{"formula": "amorphous Sr49Sb40Sc11 oxide", "xc": "ML-r²SCAN", "remark": "a learned potential made the glass", "estimated gap with tail states [eV]": 3.25}
{"formula": "non-crystalline Si–Mg–O–N (34.1 at.% Si, 2.6 at.% Mg, 48.8 at.% O and 14.6 at.% N)", "xc": "ML-r²SCAN", "remark": "a learned potential made the glass", "estimated gap with tail states [eV]": 3.84}
{"formula": "amorphous Ge25As20S20Se35", "xc": "ML-HSE", "remark": "a learned potential made the glass", "estimated gap without tail states [eV]": 2.22}
{"formula": "amorphous Ag55Sr33Ti12 oxide", "xc": "ML-r²SCAN", "remark": "a learned potential made the glass", "estimated gap with tail states [eV]": 2.23}
{"formula": "non-crystalline GeSiSeS (atomic ratio Ge:Si:Se:S = 31:25:26:18)", "xc": "ML-HSE", "remark": "a learned potential made the glass", "estimated gap without tail states [eV]": 1.96}
{"formula": "non-crystalline Si–Y–O–N (35.7 at.% Si, 1.1 at.% Y, 43.6 at.% O and 19.6 at.% N)", "xc": "ML-HSE", "remark": "a learned potential made the glass", "estimated gap with tail states [eV]": 4.58}
{"formula": "non-crystalline GeSiS (atomic ratio Ge:Si:S = 4:19:77)", "xc": "ML-HSE", "remark": "a learned potential made the glass", "estimated gap without tail states [eV]": 3.49}
{"formula": "non-crystalline GaGeSbSe (atomic ratio Ga:Ge:Sb:Se = 14:31:14:41)", "xc": "ML-HSE", "remark": "a learned potential made the glass", "estimated gap without tail states [eV]": 1.68}
{"formula": "amorphous Si64Sr19Y17 oxynitride with 23% N", "xc": "ML-HSE", "remark": "a learned potential made the glass", "estimated gap with tail states [eV]": 4.55}
{"formula": "non-crystalline GeSiTe (atomic ratio Ge:Si:Te = 25:5:70)", "xc": "ML-r²SCAN+D3", "remark": "a learned potential made the glass", "estimated gap without tail states [eV]": 0.95}
{"formula": "amorphous Ge25Si7Se51Te17", "xc": "ML-r²SCAN+D3", "remark": "a learned potential made the glass", "estimated gap without tail states [eV]": 1.43}
{"formula": "non-crystalline Si–Ti–O (22 at.% Si, 11.3 at.% Ti and 66.7 at.% O)", "xc": "ML-HSE", "remark": "a learned potential made the glass", "estimated gap with tail states [eV]": 4.75}
{"formula": "amorphous Al88La12 oxynitride with 32% N", "xc": "ML-HSE", "remark": "a learned potential made the glass", "estimated gap with tail states [eV]": 3.93}
{"formula": "non-crystalline GaS (atomic ratio Ga:S = 15:85)", "xc": "ML-r²SCAN+D3", "remark": "a learned potential made the glass", "estimated gap without tail states [eV]": 1.74}
{"formula": "amorphous Sb9Si12As13Se66", "xc": "ML-HSE", "remark": "a learned potential made the glass", "estimated gap without tail states [eV]": 2.34}
{"formula": "non-crystalline GeSbS (atomic ratio Ge:Sb:S = 10:6:84)", "xc": "ML-HSE", "remark": "a learned potential made the glass", "estimated gap without tail states [eV]": 2.85}